Q: What does ML-r²SCAN+rVV10 give for La3BiTe2 (Immm)?
A: The Poisson ratio (ν) is 0.285.

Q: What does ML-r²SCAN+rVV10 give for Au(001) on Li2O(111) (antifluorite structure) (remark: this method failed a lab check)?
A: The angle of contact is 118 °.

Q: What does ML-r2SCAN meta-GGA give for Ca4CuO5 (I4/m)?
A: The maximum on-site magnetic moment is 0.60 μ_B.

Q: What does ML-r²SCAN+rVV10 give for Cr9Nb5Te3Se14 (I-4m2)?
A: The Fermi-level spin polarization magnitude is 45.6 %.

Task: estimate the ML-r²SCAN+rVV10 result for FrP2 (R3m).
Answer: predicted direct band gap with SOC 1.52 eV

Task: estimate the ML-r²SCAN+rVV10 result for La2LiTlTe4 (Cmcm).
Answer: predicted direct band gap with SOC 1.41 eV

Task: estimate the ML-r2SCAN meta-GGA result for Sn5CuCa2 (I4mm).
Answer: solar absorptance of an opaque sample 25.7 %

Task: estimate the ML-r2SCAN meta-GGA result for Sr3WC3 (Cmcm).
Answer: interband contribution to ε2 at 3 eV 6.51

Task: estimate the ML-r²SCAN+rVV10 result for YPSe3S (P-3m1).
Answer: longitudinal sound velocity 2.92 km/s

Task: estimate the ML-r²SCAN shifted to the HSE06 gap result for Sr3(BO3)2 (R-3c).
Answer: predicted absorption onset relative to the band gap 0.758 eV

Task: estimate the ML-r2SCAN meta-GGA result for CdMnRuSc (F-43m).
Answer: interband contribution to ε2 at 0.75 eV 45.4

Q: What does ML-r²SCAN+rVV10 shifted to the HSE06 gap give for Ba2OSe (Pmn21)?
A: The birefringence in the long-wavelength limit is 0.033.